Sc4Ti3CrN8 [R-3m] by ML-r2SCAN => Young's modulus 446 GPa